# Predictions of a model fitted to DFT for known or invented materials

At the ML-RPBE level, the (331) surface of YPd6O8 (space group Fm-3m) shows a carbon adsorption energy calculated with the RPBE functional of 2.79 eV. According to an ML model of the study of adsorption in HSE06 (starting from r2SCAN's structures), the (001) surface of AlTi2HfN (space group P4/mmm) has an E_ad of F using HSE06 of -2.25 eV.